Properties predicted by machine learning for possibly hypothetical materials.

a-GeAsSbSe (atomic ratio Ge:As:Sb:Se = 8:31:23:38) / ML-r2SCAN+rVV10 (remark: a learned potential made the glass) / formation energy per atom -0.05 eV atom⁻¹
amorphous Zr41Co19Mo20Al20 / ML-r2SCAN meta-GGA (remark: a learned potential made the glass) / formation energy per atom -0.09 eV atom⁻¹
a-Ga₁₆.₃Hf₁₅.₉Zn₅.₇O₆₂ / ML-r2SCAN+rVV10 (remark: a learned potential made the glass) / formation energy per atom -2.76 eV atom⁻¹
a-FeBP (atomic ratio Fe:B:P = 20:74:6) / ML-r2SCAN meta-GGA (remark: a learned potential made the glass) / formation energy per atom 0.06 eV atom⁻¹
a-Y–Al–Si–O–N (16.5 at.% Y, 12.4 at.% Al, 11.2 at.% Si, 47.9 at.% O and 12 at.% N) / ML-r2SCAN+rVV10 (remark: a learned potential made the glass) / formation energy per atom -3.02 eV atom⁻¹
a-SiN:H (49 at.% Si, 40 at.% N and 11 at.% H, mass density 2.538 g cm⁻³) / ML-r2SCAN+rVV10 (remark: a learned potential made the glass) / formation energy per atom -0.65 eV atom⁻¹
a-Ge₂₆.₈Zr₃.₉W₂O₆₇.₃ / ML-r2SCAN+rVV10 (remark: a learned potential made the glass) / formation energy per atom -1.94 eV atom⁻¹
a-Si–Al–B–O–N (24.1 at.% Si, 10.3 at.% Al, 8.6 at.% B, 17.7 at.% O and 39.3 at.% N) / ML-r2SCAN+rVV10 (remark: a learned potential made the glass) / formation energy per atom -1.61 eV atom⁻¹